These calculated values have been blurred a little, so none is exact

GaSb-I, nearest-neighbour configuration of Zn at a site normally held by Ga and a single Si atom replacing Sb; approximate HSE06; binding energy (Fermi level at the conduction band's bottom): -0.85 eV